These calculated values have been blurred a little, so none is exact.

The approximate r2SCAN result for the ΔE (substituting for Si in bulk Si0.5Ge0.5, relative to the main interface site) of the Si0.5Ge0.5/Si(111) interface containing Br interstitials (areal density 1.95 × 10¹⁴ cm⁻²) (remark: another sort of site lies lower; the alloy is an ordered stand-in) is about -1.0 eV.
The approximate HSE06 functional places the complex binding energy (energy released on pairing) for Si_Sc• + Zr_Sc• -> (Si_Sc–Zr_Sc)•• for a substitutional Si impurity at the Sc site complexed with a substitutional Zr impurity at the Sc site in cubic scandium oxide at -0.20 eV.
Within approximate r2SCAN, the complex binding energy (energy released on pairing) for Si_In• + V_In′′ -> (Si_In–V_In)′ for a substitutional Si impurity at the In site complexed with an In monovacancy in zinc-blende indium phosphide (remark: Si_In–v_In can rearrange into a lower defect; v_In can rearrange into a lower defect) comes to about 0.8 eV.
Property: highest transition state energy for dopant hopping; system: diffusion of the F_O-V_O complex in rhombohedral lanthanum aluminate (R-3c, 1+ charge state) (remark: At the highest saddle the closed shell isn't the lowest electronic state); approximate r2SCAN value: 1.9 eV.
For the metastable transition level ε(+/0) measured from the VBM for Si on Ga's site next to a vacancy of In in InGaZnO4 (P2/m, an ordered alloy) (remark: Si_Ga–v_In(+1) can rearrange into a lower defect; the host may rearrange around Si_Ga–v_In(+1); Si_Ga–v_In(0) can rearrange into a lower defect; Si_Ga–v_In can rearrange into a lower defect), the approximate r2SCAN value is about -0.89 eV.
